Surrogate-model predictions

{"compound": "Sr3Sn2O7(100) (Cmcm) on a ZnGeP2(101) (I-42d) substrate", "method": "ML-predicted r²SCAN+rVV10", "work per unit area to separate the interface into two free surfaces [J/m^2]": 0.79}
{"compound": "TaRu(110) (P4/mmm) on a La(0001) (P63/mmc) substrate", "method": "ML-predicted r²SCAN+rVV10", "work per unit area to separate the interface into two free surfaces [J/m^2]": 3.02}
{"compound": "Ba2Nb5O9(001) (P4/mmm) on an Ir3Ge7(100) (Im-3m) substrate", "method": "ML-predicted r²SCAN+rVV10", "work per unit area to separate the interface into two free surfaces [J/m^2]": 1.42}
{"compound": "CaAg(010) (Cmcm) on a Hf(0001) (P63/mmc) substrate", "method": "ML-predicted r²SCAN+rVV10", "work per unit area to separate the interface into two free surfaces [J/m^2]": 1.92}